{"formula": "I4/mmm SnF4(001) on P-421m BaS3(100)", "xc": "ML-r2SCAN+rVV10 with HSE06 band edges", "valence band discontinuity ΔEv (positive if higher in the film) [eV]": -5.0}